A fitted model's guesses for materials that may not exist (not calculations)

Within ML-hybrid DFT (HSE06), Mg14FeHO16 [Pmmm, orthorhombic] is found to have a predicted band gap of 3.29 eV.
ScMgIrSn [F-43m] was studied in ML-hybrid DFT (HSE06), where its predicted band gap equals 0.84 eV.
Na2Ti3O7 [P21/m] was studied in ML-hybrid DFT (HSE06), where its predicted band gap equals 4.75 eV.
Within ML-hybrid DFT (HSE06), the strontium manganese telluride Sr2MnTe3 [Pnma, orthorhombic] is found to have a predicted band gap of 2.19 eV.